Estimated by a model fitted to DFT

1. Cmcm CrB(010) on P63/mcm Zr5Al3C(10-10): surrogate r2SCAN+rVV10 work of separation 4.81 J/m2